ML estimates (not first-principles results)

We ran ML-DFT (r2SCAN) on GdScO3 [P63/mmc] and found that its enthalpy of formation is -3.7 eV atom⁻¹.
When orthorhombic BaLi2Zn5Cu2Ge3 [Amm2, no. 38] is calculated with ML-r2SCAN+rVV10, the enthalpy of formation is -0.3 eV atom⁻¹.